Estimates, from a fitted model

For each compound: ML-estimated formation energy [eV atom⁻¹]; ML-estimated atomic volume [Å³]
Pu3Zr2 | -0.15 24
thorium germanide Th₅Ge₃ | -0.77 27
PaCo₄ intermetallic | -0.23 13.6
calcium neptunium niobium nitride Ca₃Np₄Nb₃N₁₂ | -1.44 13.9
F5Pa | -3.88 15.4
uranium thallium hydride UTl₈H₈ | 0.13 18.3
PuRb2O6 | -1.96 16.9
PuCo₂Ni₃ intermetallic | -0.21 13.5
thorium niobium oxide Th₀.₉₃Nb₀.₀₇O₂ | -4.09 14.7
ThGeS₄ | -1.36 24
Ga₄U intermetallic | -0.35 19.2
Cs₃Li(UO₄)₂ | -2.90 18.3
plutonium germanide PuGe | -0.74 23
PaGa5 | -0.34 19.2
cesium uranium oxide Cs₂U₂O₇ (P2₁/c, no. 14) | -3.07 19.3